ML-r²SCAN+U predicts that Li<sub>4</sub>Co<sub>2</sub>(NO<sub>4</sub>)F<sub>5</sub> (space group P2<sub>1</sub>/c) has an estimated band gap of 2.38 eV.